Output of a DFT surrogate.

Calculations on Bi2Ge2In2Sb (No. 12) with ML-r²SCAN+rVV10 yield a cohesive energy with spin-orbit coupling of 2.72 eV/atom.
With ML-r²SCAN+rVV10 with HSE06 band edges, we obtain for a PdHg(101) (P4/mmm)/Cs2P3(001) (Fmmm) stack (remark: this method failed a lab check) a hole barrier of 0.09 eV.
Calculations on MnCu5Au6 (Cmmm) with ML-DFT-r2SCAN yield a resistivity times mean free path along worst axis of 11.8 ×10⁻¹⁶ Ω m².
Calculations on O5Pb4V (No. 87) with ML-DFT-HSE06 yield a reflectance below the gap of 0.191.
With ML-DFT-r2SCAN, we obtain for GeLa2Pt4Ru3 (No. 115) a states at the Fermi level of 0.646 per eV per atom.
Calculations on Ca2NiRhSi2 (No. 115) with ML-DFT-r2SCAN yield a reflectance (450 nm) of 40.2 %.
Calculations on an interstitial Pt atom (Pt_{i}) in BaCuS3Y (No. 63) with ML-r²SCAN, against HSE06's band edges yield a defect's deepest level, from the nearer band edge of 0.78 eV.
With ML-r²SCAN+U, we obtain for Ca3Mn3(TeO6)(PO4)2 (P321) an electron density of states mass of 0.62 m_e.